Surrogate-model predictions

YCu₅(101̄0) (P6/mmm)/InAs(110) (F4̄3m) | ML-r2SCAN+rVV10 (remark: this method failed a lab check: work of separation) | work of separation: 1.8 J/m²
Fd-3m YPt2(100) on I-42d ZnGeP2(100) | ML-r2SCAN+rVV10 (remark: this method failed a lab check: work of separation) | work of separation: 2.8 J/m²
InBi(001) (P4/nmm)/NbAu₂(101̄1) (P6/mmm) | ML-r2SCAN+rVV10 | work of separation: 1.5 J/m²
P-6m2 WN(10-10) on Fd-3m LaNi2(100) | ML-r2SCAN+rVV10 | work of separation: 2.6 J/m²
CoSi₂(110) (Fm3̄m)/NaBr(110) (Fm3̄m) | ML-r2SCAN+rVV10 (remark: this method failed a lab check: work of separation) | work of separation: 0.5 J/m²
Fe(110) (Im3̄m)/LaAlO₃(011̄2) (R3̄c) | ML-r2SCAN+rVV10 (remark: this method failed a lab check: work of separation) | work of separation: 1.5 J/m²
TaTe₄(110) (P4/mcc)/Sr₄P₂O(001) (I4/mmm) | ML-r2SCAN+rVV10 (remark: this method failed a lab check: work of separation) | work of separation: 0.8 J/m²
interface between Zr(0001) and MoC(101̄0) | ML-r2SCAN+rVV10 (remark: this method has passed no lab check, and failed one on pairs that react) | work of separation: 5.7 J/m²
YTaO₄(001) (P2/c)/Sr₃BiN(100) (Pm3̄m) | ML-r2SCAN+rVV10 | work of separation: 1.4 J/m²
P3121 IrGe4(10-11) on Pm-3m VTc(110) | ML-r2SCAN+rVV10 | work of separation: 3.5 J/m²
ZrRh₃(110) (Pm3̄m)/XeF₄(102̄) (P2₁/c) | ML-r2SCAN+rVV10 (remark: this method failed a lab check: work of separation) | work of separation: 6.7 J/m²
Cu(111) (Fm3̄m)/BN(111)B (F4̄3m) | ML-r2SCAN+rVV10 (remark: this method failed a lab check: work of separation) | work of separation: 2.1 J/m²